{"formula": "BeSi deposited on amorphous HfO2", "xc": "ML-r2SCAN", "remark": "a learned potential made the glass; this method failed a lab check", "eWF [eV]": 3.52}
{"formula": "Rb2Tl2GeO4", "sg": "No. 11", "case": "native thallium interstitial, under the most favorable growth conditions for the defect", "xc": "ML-r2SCAN with HSE06 band edges", "remark": "further charges may be stable", "ΔHf (EF = E_VBM + Eg/2) [eV]": 1.37}
{"formula": "Sc5Ni2Pt", "sg": "Fdd2", "case": "(331) surface", "xc": "ML-RPBE", "ΔE_CO* (RPBE) [eV]": -2.39}
{"formula": "MnW", "sg": "No. 65", "xc": "ML-r2SCAN", "predicted electronic band gap [eV]": 0.00}